Values estimated by a neural network for materials that may not exist.

compound; space group; method; largest sphere-integrated spin magnetic moment [Bohr magnetons]
RbCuBr3; C2/c; ML-r²SCAN+U; 0.61
CaNi2Mg3; Cmcm; ML-r2SCAN meta-GGA; 0.34
Ra3PbMo2O9; C2; ML-r²SCAN+U; 0.73
MnBeGe; Amm2; ML-r2SCAN meta-GGA; 3.09
Mn6Ga2V; Pm-3m; ML-r2SCAN meta-GGA; 3.67
SiVF2; C2/m; ML-r²SCAN+U+rVV10; 2.22
Cs2ReCl6; Fm-3m; ML-r²SCAN+U+rVV10; 1.91
Sr3RuO6; C2/m; ML-r2SCAN meta-GGA; 1.09